Predictions of a model fitted to DFT for materials that may not exist.

According to ML-r2SCAN+rVV10, BaSrCdAsP (space group P1) (at 300 K) has a lattice contribution to thermal conductivity in the isotopically pure limit of 1.7 W m⁻¹ K⁻¹. According to ML-r2SCAN, tetragonal Pb2NdCr3O8 (space group P41) (T = 300 K) has a lattice contribution to thermal conductivity in the isotopically pure limit of 3.2 W m⁻¹ K⁻¹. According to ML-r2SCAN, triclinic LaS3O6 (space group P-1) (temperature: 300) has an isotopically pure average lattice thermal conductivity at 300 K (r2SCAN, BTE) of 1.4 W m⁻¹ K⁻¹. At the ML-r2SCAN+rVV10 level, Ca2TeSe (space group R3m) shows an isotopically pure average lattice thermal conductivity at 300 K (r2SCAN, BTE) of 2.6 W m⁻¹ K⁻¹. At the ML-r2SCAN+U level, monoclinic K2Ca3F8 (space group C2/m) (T = 300 K) shows a lattice contribution to thermal conductivity in the isotopically pure limit of 2.7 W m⁻¹ K⁻¹. According to ML-r2SCAN+rVV10, rhombohedral MgSiN2 (space group R-3m) (temperature: 300) has an isotopically pure average lattice thermal conductivity at 300 K (r2SCAN, BTE) of 50 W m⁻¹ K⁻¹. According to ML-r2SCAN, tetragonal Sr2GdBi3O8 (space group I4/mmm) (temperature: 300) has an isotopically pure average lattice thermal conductivity at 300 K (r2SCAN, BTE) of 3.1 W m⁻¹ K⁻¹. At the ML-r2SCAN+rVV10 level, orthorhombic Ba5In4Te4S7 (space group Imm2) (T = 300 K) shows a lattice contribution to thermal conductivity in the isotopically pure limit of 1.2 W m⁻¹ K⁻¹. According to ML-r2SCAN, rhombohedral SrAl2As2O7 (space group R32) has an isotopically pure average lattice thermal conductivity at 300 K (r2SCAN, BTE) of 4 W m⁻¹ K⁻¹. According to ML-r2SCAN, monoclinic Ca2Bi10O17 (space group Cm) (T = 300 K) has a lattice contribution to thermal conductivity in the isotopically pure limit of 1.0 W m⁻¹ K⁻¹. According to ML-r2SCAN, monoclinic MgPtF6 (space group P21/c) (T = 300 K) has a lattice contribution to thermal conductivity in the isotopically pure limit of 7 W m⁻¹ K⁻¹. At the ML-r2SCAN level, triclinic Ra24FeBi7O44 (space group P1) (T = 300 K) shows a lattice contribution to thermal conductivity in the isotopically pure limit of 1.0 W m⁻¹ K⁻¹.